Formula  Symmetry  Method  Free-carrier plasma frequency [eV]
Pd9SiAs2  P4/mmm  ML-DFT (r2SCAN)  3.26
SrMn4Al21Fe3Pd  P63mc  ML-DFT (r2SCAN)  1.75
SrCa8Rh2  C2/m  ML-DFT (r2SCAN)  2.55
Ir2ZnAl8  C2/m  ML-DFT (r2SCAN)  4.06
Y4Mg3Ga  P42/mcm  ML-DFT (r2SCAN)  2.72
CaZnIrGe2  I-4m2  ML-DFT (r2SCAN)  4.43
Li4Nb2C3Sb3  C2/c  ML-DFT (r2SCAN)  3.98
Y4Mg3Ag  P4/mmm  ML-DFT (r2SCAN)  3.18
Sr2Ni5Sb4  Fmmm  ML-DFT (r2SCAN)  3.22
ScNiCuAl  F-43m  ML-DFT (r2SCAN)  5.14
Sr5Al5Sn  P-6m2  ML-DFT (r2SCAN)  2.34
S5MgAu2  I4/mcm  ML-DFT (r2SCAN)  1.33
HfSc4Si4Ru3Rh4  P4mm  ML-DFT (r2SCAN)  2.51
MgZr2Si3Pt3  I4mm  ML-DFT (r2SCAN)  3.14
Sc8Ga9Ni3Ir10  P3  ML-DFT (r2SCAN)  2.22
Zr4MoIn3  P4/mmm  ML-DFT (r2SCAN)  3.15
InGa2  I4/mmm  ML-DFT (r2SCAN)  9.91
YPdSb2  Cm  ML-DFT (r2SCAN)  3.99
Ba4Ag4P4OsRu3  P4/mmm  ML-DFT (r2SCAN)  3.11
Dy4PTeSe2  P2/m  ML-r²SCAN+rVV10  3.78
Ta4CuAuN2  P-6m2  ML-DFT (r2SCAN)  3.73
Ca12Y2In3Rh4  P6/mmm  ML-DFT (r2SCAN)  2.04
LaAgGa2Au  Imm2  ML-DFT (r2SCAN)  4.87
Ni5SiSe2  I4/mmm  ML-r²SCAN+rVV10  2.81
ScZnGe  Imma  ML-DFT (r2SCAN)  3.90
PrMn2  R-3m  ML-DFT (r2SCAN)  2.25
Zr2Ru4GaSi  R-3m  ML-DFT (r2SCAN)  3.33
Mg2Pd4Mn3  C2/m  ML-DFT (r2SCAN)  3.45
Ta6AuSn  Cm  ML-DFT (r2SCAN)  3.00
Sc14In7Cu7Si4Os  R-3m  ML-DFT (r2SCAN)  1.90
La3Pd2Al9  Immm  ML-DFT (r2SCAN)  2.81
LaTi3In3Pd6  Pm  ML-DFT (r2SCAN)  2.25